Estimated by a model fitted to DFT

MgO, Mn_int [+3], rock-salt by estimated r2SCAN => migration energy 0.9 eV
ZnO, diffusing Co interstitials carrying total charge +1, wurtzite by estimated r2SCAN => energy barrier for diffusion (excluding formation) 0.8 eV
In2O3, interstitially diffusing Ru with charge 0, bixbyite by surrogate r2SCAN => migration barrier 1.64 eV
ZnTe, interstitial W atoms in charge state 0, zinc-blende by ML-predicted r2SCAN => long-range migration barrier 1.03 eV
CdTe in F-43m, B(i) in charge state -1, zinc-blende by ML-predicted r2SCAN => migration energy 0.76 eV
rutile SnO2, Ta(i) in the +2 charge state by ML-estimated r2SCAN => migration energy 1.58 eV
orthorhombic YF3, As interstitial in charge state +1 by estimated r2SCAN => kinetic barrier to long-range diffusion 0.84 eV
BeO, interstitial Hf atoms [+2], wurtzite by estimated r2SCAN => migration barrier 2.06 eV
ZrO2, interstitially diffusing Mn, q = +1, monoclinic by estimated HSE06 => migration energy 2.88 eV
La2O3 in P-3m1, tellurium migration by the vacancy mechanism, hexagonal, on O's site, paired with a vacancy of O, charge +2 by estimated HSE06 => migration barrier 2.1 eV
Al2O3 in R-3c, Ta_Al with a neighbouring V_Al in charge state -1, corundum by ML-HSE06 => activation energy for migration 2.73 eV
4H-SiC, vacancy-mediated W_C (V_C partner) in the -2 charge state by ML-r2SCAN => migration energy 3.94 eV
TiO2 in P42/mnm, F_int [-1], rutile by ML-estimated HSE06 => energy barrier for diffusion (excluding formation) 0.46 eV
zinc-blende ZnSe, Ga on interstitial sites in charge state +1 by ML-estimated r2SCAN => diffusion barrier 0.99 eV
ZrN in Fm-3m, vacancy-mediated palladium diffusion, rock-salt, on N's site, paired with a vacancy of N by estimated r2SCAN => diffusion barrier 3.61 eV
HfO2, Se on O moving with a neighbouring V_O with charge +2, monoclinic by ML-HSE06 => activation energy for migration 2.77 eV
Ga2O3 in C2/m, Ni migration by the interstitial mechanism, β-phase, charge +3 by estimated r2SCAN => diffusion barrier 0.48 eV
Cu2O in Pn-3m, interstitial N in charge state +3, cuprite by ML-predicted HSE06 => long-range migration barrier 1.08 eV
Y2O3, -2 state of W on the Y site paired with a Y vacancy, bixbyite by ML-HSE06 => migration barrier 3.26 eV
BAs in F-43m, B-site Li with an adjacent B vacancy carrying total charge +1, zinc-blende by ML-predicted r2SCAN => hopping barrier for long-range diffusion 3.23 eV
bulk 2H-WSe2, interstitially diffusing S in charge state -2 by ML-estimated r2SCAN => diffusion barrier 1.39 eV
rutile GeO2, Pt_int, q = +2 by ML-r2SCAN => migration barrier 1.22 eV
InP in F-43m, O migration by the interstitial mechanism, zinc-blende, charge -2 by surrogate r2SCAN => rate-limiting migration barrier 1.86 eV
Ag in Fm-3m, vacancy-mediated gold diffusion, fcc, on Ag's site, paired with a vacancy of Ag by estimated r2SCAN => migration barrier 0.74 eV